Calculated results with some random noise added

- monoclinic HfO2, S_O-O_i complex: approximate HSE06 (remark: S_O–O_i(+2) has rearranged away from the named sites; S_O–O_i(0) has rearranged away from the named sites) E(+2/0) − E_VBM 3.2 eV
- α-Al2O3, Mg_Al substitutional defect immediately neighbouring Ca substituting for Al: approximate HSE06 (remark: the host may rearrange around Ca_Al–Mg_Al(+2); the host may rearrange around Ca_Al–Mg_Al(+1)) ε(+2/+1) − E_V 0.92 eV